ML estimates (not calculations):

ML-HSE06 predicts that ordered Ba₀.₅Ca₁.₅Al₂O₅ (P6₃) has a static dielectric constant of 11.

ML-HSEsol gives CaCdSi2P4 (Pc) a static dielectric constant of 13.